Within ML-r2SCAN+U, MnAlMoO6 (P4_2nm, No. 102) (at T = 300 K) is found to have a phonon thermal conductivity of the isotopically pure crystal of 20 W/m·K. Tm6ReO12 (R-3, No. 148) (temperature: 300) was studied in ML-r2SCAN, where its Tr(κL)/3 of the isotopically pure material at 300 K (BTE, r2SCAN functional) equals 3 W/m·K. Within ML-r2SCAN, IrAsP (P2_1, No. 4) (temperature: 300) is found to have a Tr(κL)/3 of the isotopically pure material at 300 K (BTE, r2SCAN functional) of 37 W/m·K. NaAlSeS (Cc, No. 9) was studied in ML-r2SCAN, where its Tr(κL)/3 of the isotopically pure material at 300 K (BTE, r2SCAN functional) equals 1.6 W/m·K.